Task: estimate the ML-r2SCAN+rVV10 result for a M'-type GdTaO4(001)/orthorhombic Zn2SnO4(010) [spinel (110)] junction (remark: this method failed a lab check).
Answer: work of interfacial separation 1.92 J m⁻²

Task: estimate the ML-r2SCAN+rVV10 with HSE06 band edges result for Pm-3m TmAu(100) on P-3m1 Nd2O2S(0001) (remark: this method failed a lab check; 4f levels left out).
Answer: n-type barrier height 0.51 eV

Q: What does ML-HSE06 give for EuMgZnN2 in P3m1, no. 156?
A: The estimated electronic band gap is 0.64 eV.

Task: estimate the ML-HSE06 with spin–orbit coupling result for the interface of In0.1875Ga0.8125As0.5P0.5 with Al0.125Ga0.875P on GaAs0.375P0.625(001) (remark: this method failed a lab check).
Answer: VBO (first layer − the second layer) 0.42 eV

Q: What does ML-r2SCAN+rVV10 give for ordered MgAlIn0.5Ga0.5SiS6 in Fdd2, no. 43?
A: The heat of formation is -1.06 eV atom⁻¹.

Task: estimate the ML-r2SCAN result for Ta3VMo4 in P4/mmm, no. 123.
Answer: ħω_p 7.53 eV

Q: What does ML-r2SCAN+rVV10 with HSE06 band edges give for Fd-3m LiGa(110) on Ima2 Ca2Ga2O5(010) (remark: this method failed a lab check)?
A: The n-type barrier height is 0.68 eV.

Q: What does ML-r2SCAN+rVV10 give for CdAl4As4S in Cm, no. 8 (remark: without LO-TO splitting)?
A: The highest phonon wavenumber at q = 0 (without LO–TO splitting) is 421 cm⁻¹.

Task: estimate the ML-r2SCAN with hybrid band edges result for a-Ge0.6Hf0.4O2 on a GaN substrate (remark: a learned potential made the glass; this method failed a lab check).
Answer: CBO (insulator − the semiconductor) 1.47 eV

Task: estimate the ML-r2SCAN result for Rb3SeO2 in Immm, no. 71.
Answer: electronic contribution to the dielectric constant from r2SCAN 2.81

Task: estimate the ML-r2SCAN result for amorphous Se91Sr9 oxide (remark: a learned potential made the glass).
Answer: formation energy per atom (ΔEf) -1.55 eV atom⁻¹

Task: estimate the ML-HSE06 result for ordered Ba0.5Ca0.5WO4 in R-3, no. 148.
Answer: optical permittivity ε_opt 3.11

Q: What does ML-r2SCAN with HSE06's shift give for amorphous zirconium-arsenic-tellurium-selenium (5 at.% Zr, 7 at.% As, 8 at.% Te and 80 at.% Se) (remark: a learned potential made the glass; this method failed a lab check)?
A: The estimated Tauc gap energy ET is 1.24 eV.

Task: estimate the ML-r2SCAN result for amorphous Al63Zr23Si14 oxide (remark: a learned potential made the glass).
Answer: static dielectric constant ε0 10.7

Q: What does ML-r2SCAN+rVV10 with HSE06 band edges give for Fdd2 Ba3P4(010) on Pnma SrSnO3(010)?
A: The VBO (film − the substrate) is 3.15 eV.

Q: What does ML-r2SCAN give for Ru as a dilute alloying solute in silver in P63/mmc, no. 194?
A: The heat of solution with respect to the pure elemental solute is 1.97 eV.

Task: estimate the ML-r2SCAN+rVV10 result for MgGe2B12 in Imma.
Answer: estimated electronic band gap 1.93 eV

Task: estimate the ML-r2SCAN result for Ba3YRu4Au3O15 in Fmm2, no. 42.
Answer: shear modulus of elasticity 54 GPa

Task: estimate the ML-r2SCAN+rVV10 result for the (001) facet of MgZn2Br6·6H2O in Immm, no. 71.
Answer: ionization potential (IP) 6.90 eV

Task: estimate the ML-r2SCAN with HSE06 band edges result for a Ti self-interstitial in Mg4Ti2ZnBi2Se12 in Cmm2, no. 35 (remark: further charges may be stable).
Answer: (0/−) thermodynamic transition level above the valence band edge 1.32 eV

Q: What does ML-r2SCAN give for the (107) surface of CuAu2 in I4/mmm?
A: The workfunction is 4.99 eV.

Task: estimate the ML-r2SCAN with HSE06 band edges result for ZnSe(110) covered by TiZn2 (remark: this method failed a lab check).
Answer: n-type barrier height 0.79 eV

Task: estimate the ML-r2SCAN with HSE06 band edges result for vanadium incorporated on the Pa sublattice in RbLiPaS3 in Cmcm, no. 63 (in the growth that favours it most) (remark: further charges may be stable).
Answer: energy of defect formation with the Fermi level at the gap centre 1.05 eV

Task: estimate the ML-HSE06 with spin–orbit coupling result for the interface of ZnO with Mg0.125Cd0.125Zn0.75O on MgO(10−10) (remark: this method failed a lab check).
Answer: VBO (first layer − the second layer) 0.05 eV

Task: estimate the ML-r2SCAN result for the (105) facet of TmPdIn2 in I4/mmm, no. 139.
Answer: workfunction 3.93 eV

Task: estimate the ML-r2SCAN+U result for V5Rh3O3F23 in Cc, no. 9.
Answer: hole mass 17.7 m0

Task: estimate the ML-r2SCAN result for K4EuF10 in P4/m, no. 83.
Answer: me* 23.6 m0

Task: estimate the ML-r2SCAN result for Rb2HPaO4 in Cmc21, no. 36.
Answer: static relative permittivity 11.1

Q: What does ML-r2SCAN give for LiCrFe5PdO11 in C2/m, no. 12 (remark: without LO-TO splitting)?
A: The highest phonon wavenumber at q = 0 (without LO–TO splitting) is 674 cm⁻¹.

Task: estimate the ML-r2SCAN+rVV10 with HSE06 band edges result for a vacancy on the Hf sublattice in hafnium diselenide in P-3m1, no. 164 (in the growth that favours it most) (remark: further charges may be stable).
Answer: energy of defect formation with the Fermi level at the gap centre 2.19 eV

Q: What does ML-r2SCAN give for Ac2WO6 in C2/c, no. 15?
A: The static relative permittivity is 18.7.

Task: estimate the ML-RPBE result for the (10-17) facet of Ta3Sn2C2 in R-3m, no. 166.
Answer: Ead of H using RPBE -0.28 eV